Source of all values: a machine-learned model estimating the named method's output, not calculations or measurements. Some random noise has been added.

Question: For substitutional indium at the interface of germanium(111) with an overlayer of Hf5Si3 (remark: an idealized interface), what is the segregation energy (best interface site versus semiconductor bulk, negative values favour pile-up) in ML-r²SCAN? Answer: -1.2 eV.
When an interstitial ruthenium atom at the plane of contact between amorphous Sc0.6La0.4O1.5 and silicon(100) (remark: an idealized interface; a learned potential made the glass) is treated with ML-r²SCAN, the interfacial dopant segregation energy is about 0.1 eV.
For the minimum segregation energy (interface minus semiconductor interior, at the most favourable site) of a single scandium interstitial at an interface site in the amorphous Al2Ti2O7/silicon(100) stack (remark: an idealized interface; a learned potential made the glass), ML-r²SCAN yields -3.0 eV.
ML-r²SCAN predicts the segregation energy per dopant atom for bismuth on a host lattice site placed at the chromium-on-silicon(111) interface (remark: an idealized interface) to be about -0.92 eV.
Density functional theory with ML-r²SCAN puts the dopant segregation energy (best interface site relative to the semiconductor interior, negative if the interface is preferred) for sodium at an interstitial site at the interface between lead (fcc) and silicon(110) (remark: an idealized interface) at about -1.70 eV.
According to ML-r²SCAN, the interface segregation energy (lowest-energy interface site minus semiconductor bulk site) for the amorphous Ta0.8B0.2O2.3/Si3Ge(001) heterointerface hosting the H_i defect (remark: an idealized interface; a learned potential made the glass) equals -1.6 eV.
The table lists the ML-r²SCAN segregation energy (best interface site versus semiconductor bulk, negative values favour pile-up) for the carbon-on-Si substitution at the interface that silicon(100) forms with RhBi (remark: an idealized interface) as -0.4 eV.
What does ML-r²SCAN give for the interfacial segregation energy of the O_i defect where Ti3Au meets germanium(110) (remark: an idealized interface)? about -1.0 eV.
